Task: estimate the ML-DFT (PBEsol) result for InTi$_{2}$O$_{5}$ (indium titanium oxide) (space group C2/m) (remark: without LO-TO splitting).
Answer: highest Γ-point phonon frequency 825 1/cm

Task: estimate the ML-DFT (r2SCAN) result for LaSnF$_{5}$ (lanthanum tin fluoride) (space group P$\bar{6}$) (remark: without LO-TO splitting).
Answer: highest Γ-point phonon frequency 439 1/cm

Task: estimate the ML-r²SCAN+U result for CoSc2TiO6 (space group R3) (remark: without LO-TO splitting).
Answer: highest Γ-point phonon frequency 683 1/cm

Q: What does ML-DFT (r2SCAN) give for NF$_{3}$ (space group I$\bar{4}$c2) (remark: without LO-TO splitting)?
A: The highest Γ-point phonon frequency is 1431 1/cm.

Task: estimate the ML-HSEsol result for CaPbTe$_{2}$ (calcium lead telluride) (space group R$\bar{3}$m) (remark: without LO-TO splitting).
Answer: highest Γ-point phonon frequency 184 1/cm

Q: What does ML-DFT (r2SCAN) give for NdPd₃B (space group Cm, monoclinic) (remark: without LO-TO splitting)?
A: The highest Γ-point phonon frequency is 577 1/cm.

Task: estimate the ML-DFT (r2SCAN) result for UO$_{2}$ (uranium oxide) (space group Pbca) (remark: without LO-TO splitting).
Answer: highest Γ-point phonon frequency 604 1/cm

Task: estimate the ML-DFT (r2SCAN) result for ZnP$_{4}$Pt$_{2}$S$_{7}$ (space group Pmmn) (remark: without LO-TO splitting).
Answer: highest Γ-point phonon frequency 599 1/cm

Q: What does ML-DFT (r2SCAN) give for CrHg2O3F9 (space group P21) (remark: without LO-TO splitting)?
A: The highest Γ-point phonon frequency is 1486 1/cm.

Task: estimate the ML-r²SCAN+rVV10 result for ordered Sr$_{0.75}$Ba$_{0.25}$S (space group P4/mmm) (remark: without LO-TO splitting).
Answer: highest Γ-point phonon frequency 249 1/cm

Q: What does ML-DFT (r2SCAN) give for Ti$_{4}$Sn$_{5}$PbO$_{20}$ (titanium tin lead oxide) (space group P2/c) (remark: without LO-TO splitting)?
A: The highest Γ-point phonon frequency is 791 1/cm.

Task: estimate the ML-DFT (r2SCAN) result for TaRhZn (space group I4mm) (remark: without LO-TO splitting).
Answer: highest Γ-point phonon frequency 223 1/cm

Task: estimate the ML-hybrid DFT (HSE06) result for Ni$_{2}$MoO$_{5}$ (nickel molybdenum oxide) (space group C2/m) (remark: without LO-TO splitting).
Answer: highest Γ-point phonon frequency 964 1/cm

Task: estimate the ML-r²SCAN+U result for CuPtGe$_{2}$O$_{7}$ (space group C2/m) (remark: without LO-TO splitting).
Answer: highest Γ-point phonon frequency 800 1/cm

Q: What does ML-DFT (r2SCAN) give for Li3AlP2 (space group P21/c) (remark: without LO-TO splitting)?
A: The highest Γ-point phonon frequency is 502 1/cm.

Task: estimate the ML-DFT (r2SCAN) result for CsNa2LiLu10Ag2O18 (space group C2/m) (remark: without LO-TO splitting).
Answer: highest Γ-point phonon frequency 643 1/cm

Q: What does ML-DFT (r2SCAN) give for Al2SiO4F2 (space group Pnma) (remark: without LO-TO splitting)?
A: The highest Γ-point phonon frequency is 1009 1/cm.

Q: What does ML-DFT (r2SCAN) give for AgMnVS$_{4}$ (silver manganese vanadium sulfide) (space group Imma) (remark: without LO-TO splitting)?
A: The highest Γ-point phonon frequency is 372 1/cm.

Q: What does ML-r²SCAN+rVV10 give for B(OH)2F (space group P21/m) (remark: without LO-TO splitting)?
A: The highest Γ-point phonon frequency is 3660 1/cm.

Task: estimate the ML-r²SCAN+rVV10 result for K$_{2}$AgI$_{3}$ (potassium silver iodide) (space group R$\bar{3}$) (remark: without LO-TO splitting).
Answer: highest Γ-point phonon frequency 132 1/cm

Task: estimate the ML-r²SCAN+U result for Ni2FeTaO6 (space group R3) (remark: without LO-TO splitting).
Answer: highest Γ-point phonon frequency 770 1/cm

Q: What does ML-r²SCAN+rVV10 give for Hg2ZnS3 (space group Cc) (remark: without LO-TO splitting)?
A: The highest Γ-point phonon frequency is 315 1/cm.

Q: What does ML-r²SCAN+U give for Ba$_{2}$CoO$_{3}$F (space group P4/nmm) (remark: without LO-TO splitting)?
A: The highest Γ-point phonon frequency is 545 1/cm.

Task: estimate the ML-r²SCAN+U result for Rb$_{2}$Sr$_{2}$AcAlSe$_{2}$O$_{12}$ (space group I4/mcm) (remark: without LO-TO splitting).
Answer: highest Γ-point phonon frequency 812 1/cm

Task: estimate the ML-hybrid DFT (HSE06) result for C11H12ClO4P (space group P-1) (remark: without LO-TO splitting).
Answer: highest Γ-point phonon frequency 3257 1/cm

Task: estimate the ML-DFT (r2SCAN) result for Na$_{3}$SrTa$_{2}$BiO$_{10}$ (space group Immm) (remark: without LO-TO splitting).
Answer: highest Γ-point phonon frequency 857 1/cm

Task: estimate the ML-DFT (r2SCAN) result for MnFe2O4 (space group Immm) (remark: without LO-TO splitting).
Answer: highest Γ-point phonon frequency 644 1/cm

Q: What does ML-DFT (r2SCAN) give for Cr$_{5}$CoCu$_{3}$Si (chromium cobalt copper silicide) (space group I4/mcm) (remark: without LO-TO splitting)?
A: The highest Γ-point phonon frequency is 372 1/cm.

Q: What does ML-r²SCAN+rVV10 give for TmAgGeTe$_{3}$ (space group P3m1) (remark: without LO-TO splitting)?
A: The highest Γ-point phonon frequency is 170 1/cm.

Q: What does ML-DFT (r2SCAN) give for BaRaB$_{4}$O$_{8}$ (space group Cmcm) (remark: without LO-TO splitting)?
A: The highest Γ-point phonon frequency is 1449 1/cm.

Q: What does ML-HSEsol give for Yb$_{2}$V$_{4}$N$_{3}$O$_{9}$ (space group P222) (remark: without LO-TO splitting)?
A: The highest Γ-point phonon frequency is 1163 1/cm.

Q: What does ML-DFT (r2SCAN) give for calciotantite (CaTa$_{4}$O$_{11}$) (remark: without LO-TO splitting)?
A: The highest Γ-point phonon frequency is 926 1/cm.